Q: What does ML-r2SCAN+rVV10 give for P2/c InNbO4(110) on Fm-3m LaH2(111) (remark: this method failed a lab check)?
A: The work per unit area to separate the interface into two free surfaces is 2.12 J/m2.

Task: estimate the ML-r2SCAN+rVV10 result for cubic Li₂Te(111)/trigonal Er₂O₂Se(0001) (remark: this method failed a lab check).
Answer: work per unit area to separate the interface into two free surfaces 0.57 J/m2

Q: What does ML-r2SCAN+rVV10 give for face-centered cubic Pt(110)/anosovite-type Ta₃N₅(110), coincidence cell 2 (remark: this method failed a lab check)?
A: The work per unit area to separate the interface into two free surfaces is 2.49 J/m2.

Q: What does ML-r2SCAN+rVV10 give for tetragonal Ba₃In₂O₆(001)/body-centered cubic Ra(110) (remark: this method failed a lab check)?
A: The work per unit area to separate the interface into two free surfaces is 1.15 J/m2.

Q: What does ML-r2SCAN+rVV10 give for tetragonal Ta₃B₂(111)/monoclinic La₂SiO₅(010), coincidence cell 2 (remark: this method failed a lab check)?
A: The work per unit area to separate the interface into two free surfaces is 1.56 J/m2.

Task: estimate the ML-r2SCAN+rVV10 result for cubic PtSn₂(111)/ferroelectric orthorhombic HfO₂(100) (remark: this method failed a lab check).
Answer: work per unit area to separate the interface into two free surfaces 0.53 J/m2

Task: estimate the ML-r2SCAN+rVV10 result for Fm-3m YN(100) on P42/mnm FeGa3(001) (remark: this method failed a lab check).
Answer: work per unit area to separate the interface into two free surfaces 1.64 J/m2

Task: estimate the ML-r2SCAN+rVV10 result for Fd-3m ZrW2(111) on F-43m AlAs(110) (remark: this method failed a lab check).
Answer: work per unit area to separate the interface into two free surfaces 3.13 J/m2